CGaMo2(10-10) slab [P6_3/mmc] / ML-r2SCAN+D4 / work function 4.3 eV
C9H9FO2 [P-1] / ML-r2SCAN+rVV10 / hole mass 9 m_e
ML WSSe (Se side down) on a NiTe2 electrode / ML-r2SCAN+rVV10 / unrelaxed work of separation 0.3 J/m²
ordered RbMg0.5Cd0.5As [P-4m2] / ML-HSE / estimated band gap 1.2 eV
amorphous Sb15Ge27Se38As20 / ML-r2SCAN with HSE06's shift (remark: a learned potential made the glass; this method failed a lab check) / estimated Tauc gap 0.8 eV
Ag2F4Mn(011) slab [Imma] / ML-r2SCAN+U / ionization potential 5.7 eV
amorphous Al2O3–Zn3Al interface / ML-r²SCAN (remark: a learned potential made the glass) / unrelaxed work of separation 1.1 J/m²
BaBiBrO2 [Cmcm], iodine atom occupying a bromine lattice site / ML-r2SCAN with HSE06 band edges (remark: further charges may be stable) / transition level above valence band (+1/0) 0.6 eV